Rough figures, taken from calculations and perturbed at random.

With exchange and correlation described by approximate HSE06 + SOC, the conduction-band edge of Zn₀.₈₇₅Mg₀.₁₂₅Se above that of GaAs for GaAs/ZnMgSe (Zn content 87.5%), strained to GaAs (110) (remark: this method failed a lab check: barrier for electrons) is about 0.07 eV.
The predicted pair binding energy (isolated defects minus complex) for neutral defects for As on Si's site next to B on Si's site in α-quartz SiO2 (P3221), using approximate HSE, is 4.0 eV.
The segregation energy from bulk GaAs obtained with approximate HSE for Ga- or In-site Si at the In₀.₅Ga₀.₅P-on-GaAs(001) interface (incorporated dose: 1.56x10^14 at/cm2) is about -0.13 eV.
With the approximate HSE functional, the E(+1/0) - E_VBM for C on Si's site next to Hf on Si's site in α-quartz SiO2 (P3221) (remark: C_Si–Hf_Si can rearrange into a lower defect) works out to about 0.86 eV.
For reference, the approximate r²SCAN unrelaxed Wad for crystalline CuIr/a-Al₂O₃, interfacial oxygen 4.5 nm⁻² (remark: a learned potential made the glass) is about 1.90 J/m².
For a system consisting of B on Si's site next to P on Si's site in 3C-SiC (F-43m), the approximate HSE pair binding energy (isolated defects minus complex) for Fermi energy at the valence band edge is about 0.24 eV.
Approximate r²SCAN+rVV10 with HSE06 band edges predicts the conduction-band edge of TmN above that of HgCdTe₂ for the rock-salt TmN(100)/tetragonal HgCdTe₂(001) [zincblende (100)] interface (remark: 4f levels left out) to be about 0.70 eV.
Result for Bi incorporated on the As sublattice at the Al₀.₂₅Ga₀.₇₅As-on-GaAs(001) interface (incorporated dose: 1.56x10^14 at/cm2), approximate r²SCAN level, segregation energy from bulk GaAs: about 0.01 eV.
The approximate r²SCAN result for the migration barrier in all three dimensions of interstitial Mn (Mnᵢ) diffusion in SrTiO₃ (I4/mcm, tetragonal, 3+ charge state, unpaired electrons: 4) is 1.6 eV.
If approximate HSE is used for Sn on C's site next to Sn on C's site in C (Fd-3m) (remark: Sn_C–Sn_C(-2) may not be converged), the resulting metastable E(−1/−2) - E_VBM is about 4.75 eV.
For a system consisting of the N-Mg pair (NO–MgGa) in monoclinic Ga₂O₃ (remark: Mg_Ga–N_O(+1) is lower with its parts further apart; Mg_Ga–N_O(+1) has rearranged away from the named sites; the host may rearrange around Mg_Ga–N_O(+1)), the approximate HSE metastable E_CBM - E(+2/+1) is about 3.2 eV.
Here the Ec − EF at the interface for Si(110) with a WB₂ overlayer (remark: this method failed its lab check) is given by approximate r²SCAN with HSE06 band edges as 0.61 eV.
Note that the approximate r²SCAN unrelaxed Wad for crystalline Rh₃Hf/a-Al₂O₃, interfacial oxygen 7 nm⁻² (remark: a learned potential made the glass) is 3.18 J/m².
